At the ML-DFT (r2SCAN) level, Sc<sub>4</sub>TaC<sub>4</sub> (010) [C2/m, No. 12] shows a work function φ of 3.4 eV. At the ML-DFT (r2SCAN) level, Y<sub>2</sub>Ru<sub>2</sub>Sn (101) [C2/c, No. 15] shows a work function φ of 3.7 eV. At the ML-DFT (r2SCAN) level, Al<sub>2</sub>C (30-1) [P2<sub>1</sub>/m, No. 11] shows a work function φ of 3.9 eV. According to ML-r²SCAN+rVV10, BaAg<sub>6</sub>Sn<sub>2</sub> (103) [P4/mmm, No. 123] has a work function φ of 3.9 eV.